Machine-learning estimates, not calculations

HfO2, Se_int^+2, monoclinic by ML-r2SCAN → migration barrier 2.57 eV